Throughout this document, values are a machine-learned model's estimates of what the named functional would produce, not calculations or measurements. Some random noise has been added.

The complex binding energy for neutral pair from neutral constituents (positive = bound) obtained with surrogate HSE06 for interstitial scandium complexed with interstitial zirconium in anatase titanium dioxide is about -0.99 eV.
For the Cl–Ru complex (Cl_C–Ru_C) in cubic C (Fd-3m, cubic), the complex binding energy (neutral pair from neutral constituents, energy cost of separating the pair) at the surrogate HSE06 level of theory is 5.0 eV.
For the vacancy-Cu pair (Va_O–Cu_i) in anatase TiO2, the surrogate HSE06 pairing energy for neutral defects (energy released on pairing) is about 0.6 eV.
The entry for a H atom occupying a F lattice site next to a P atom occupying a F lattice site in cubic calcium fluoride records the surrogate HSE06 pair binding energy (positive means attraction) for neutral pair from neutral constituents as 1.9 eV.
For the complex binding energy (neutral defects, > 0 is attractive) of a nearest-neighbor V_{Y}–Pd_{Y} pair in C-type Y2O3, surrogate HSE06 yields 1.14 eV.
Turning to a vacancy of Sc next to interstitial Au in cubic Sc2O3 (Ia-3), the surrogate HSE06 E_b (neutral defects, positive if bound) amounts to 6.37 eV.
For a system consisting of a Cu–F defect pair (Cu_i–F_i) in hexagonal BN, the surrogate HSE06 complex binding energy (positive if bound) for neutral pair from neutral constituents is 4.0 eV.
For the binding energy (positive = bound) for neutral pair from neutral constituents for arsenic on the carbon site complexed with vanadium in an interstitial position in 4H-SiC (#186), the surrogate HSE06 value is 0.8 eV.
If surrogate HSE06 is used for Bᵢ–Mnᵢ in zircon-type HfSiO₄, the resulting pairing energy for neutral pair from neutral constituents (positive = bound) is 1.5 eV.
